Calculated results with some random noise added

Crystal; System; Method; Result
monoclinic HfO2; F in place of one O atom next to a vacancy on the O site; approximate HSE06; binding energy evaluated at the host's own trapped hole's level -0.03 eV
4H-SiC; Cl atom occupying a C site; approximate HSE06; transition level above valence band (+3/+2) 1.9 eV
wurtzite GaN; Sc at a site normally held by Ga paired with a single N vacancy at nearest-neighbour distance; approximate HSE06; transition level above valence band (+3/+2) 0.58 eV